At the ML-r²SCAN+rVV10 with HSE06 band edges level, an In(001) contact to single-layer PbI2 (remark: this method failed a lab check) shows an electron injection barrier of -0.20 eV.
According to ML-r²SCAN+rVV10 with HSE06 band edges, PbFCl-type CaHBr(001) on cubic GaAs(100) has a band offset VBM(CaHBr) − VBM(GaAs) of -2.71 eV.